Surrogate-model predictions

* P-3m1 SiTe2(01-11) deposited on P4/mmm SrNb4O6(001): ML-predicted r²SCAN+rVV10 W_sep 1.05 J/m2
* Im-3m V(100) on Pnma BaI2(100): ML-predicted r²SCAN+rVV10 (remark: this method failed a lab check: work of separation) W_sep 0.62 J/m2
* P6_3/mmc Pt2Si3(0001) deposited on Pnma ZrPtGe(101): ML-predicted r²SCAN+rVV10 W_sep 2.75 J/m2
* P6_3/mmc Tc(10-11) deposited on Pna2_1 CdP2(100): ML-predicted r²SCAN+rVV10 (remark: this method failed a lab check: work of separation) W_sep 2.97 J/m2